Approximate values from a learned model for known or invented materials (not first-principles results)

Compound; Symmetry; System; Theory; Formation energy [eV]
CsLiMg₂O₃; Ama2; neutral O monovacancy (V_O), O-rich growth conditions; ML-DFT-r2SCAN; 6.38
CrMn₂Ge₂; I4/mmm; neutral Cr monovacancy (V_Cr), Cr-rich growth conditions; ML-DFT-r2SCAN; 0.54